Properties predicted by machine learning for known or invented materials (not simulated directly)

With ML-r2SCAN, we obtain for La5In [C2/m] a density of states at the Fermi level of 1.14 per eV per atom.
Calculations on ScPt3B [P4mm] with ML-r2SCAN yield a density of states at the Fermi level of 0.181 per eV per atom.
Calculations on Hf4GaGeC2 [P-6m2] with ML-r2SCAN yield a density of states at the Fermi level of 0.313 per eV per atom.
Calculations on CaSc3Ga2 [Pmc21] with ML-r2SCAN yield a density of states at the Fermi level of 0.564 per eV per atom.